ML-r2SCAN gives a Be3Sn electrode on amorphous hafnium oxide (remark: a learned potential made the glass; this method failed a lab check) an effective work function of 3.47 eV. ML-r2SCAN+rVV10 gives Zr7TiGe2Au4 (P-6m2) a bulk modulus of 135 GPa. ML-r2SCAN predicts that SrPbSiO4 (#19) has a static dielectric constant of 16.0. ML-r2SCAN+rVV10 gives the (21-30) surface plane of CaAlSbTe (#186) (from the bulk band edges) an ionization potential of 4.58 eV. ML-r2SCAN predicts that Ba3MgO4 (Pmmm) has a bulk modulus of 79 GPa. ML-r2SCAN+rVV10 and HSE06 predicts that C8H18N4O3 (#15) has a static dielectric constant of 3.80. ML-r2SCAN predicts that K2SrCeF8 (#119) (remark: without LO-TO splitting) has a highest zone-center phonon frequency of 432 cm⁻¹. ML-r2SCAN gives the (110) surface of ZrZn2Se (P4/mmm) a surface energy of 0.64 J/m². ML-HSE06 predicts that Si-La-Mg-O-N glass (cation ratio Si:La:Mg = 70:25:5, N/(N+O) = 0.3) (remark: a learned potential made the glass) has a predicted gap with tail states of 4.45 eV. ML-r2SCAN+rVV10 gives As–Te–S glass (51 at.% As, 22 at.% Te and 27 at.% S) (remark: a learned potential made the glass) a Young's modulus of 18.3 GPa. ML-r2SCAN gives Bi3Ba on amorphous SiO2 (remark: a learned potential made the glass; this method failed a lab check) an effective work function of 3.18 eV. ML-HSE06+SOC gives the InxGa1−xAs (x = 0.6875)–In0.5625Al0.4375As0.625P0.375 heterointerface, strained to GaAs (001) (remark: this method failed a lab check) a hole barrier from the first layer into the second of 0.49 eV. ML-r2SCAN gives Hg2TaO3(AsO4) (Cm) a mean electron effective mass of 0.42 electron masses. ML-RPBE predicts that the (01-1) surface plane of Rh2Ti3Te7S (#1) has an adsorption energy of CO by RPBE of -0.95 eV. ML-r2SCAN gives Mo2C on BAs(001) an interface energy of 1.69 J/m². ML-r2SCAN with HSE06's shift predicts that amorphous Ti79Ba13Nb8 oxide (remark: a learned potential made the glass; this method failed a lab check) has a predicted Tauc gap of 4.13 eV. ML-r2SCAN+rVV10 gives monolayer MoSSe (Se side down) on Ti(0001) a unrelaxed work of separation of 1.98 J/m². ML-r2SCAN with HSE06 band edges gives La at the Ca position in orthorhombic dicalcium stannide (in the growth regime where the defect forms most readily) (remark: further charges may be stable) a formation energy with Fermi level in mid gap of 0.08 eV. ML-r2SCAN predicts that Ba5La3Zr4Bi2Mo6Ru5 (#186) has a predicted band gap of 0.00 eV. ML-r2SCAN gives perovskite LaErO3 (300 K) an isotopically pure lattice thermal conductivity of 2.30 W/(m K). ML-r2SCAN predicts that Gd2YH3O3 (#44) has a mean electron effective mass of 1.60 electron masses. ML-r2SCAN+rVV10 with HSE06 band edges gives Br at the Se position in RbBSe3 (#14) (remark: further charges may be stable) a transition level above valence band (+1/0) of 0.89 eV. ML-r2SCAN gives Sc4GeCSb (#63) a formation energy of -0.92 eV per atom. ML-r2SCAN gives CaAl2Si2O8 (P21) a static dielectric constant of 6.15.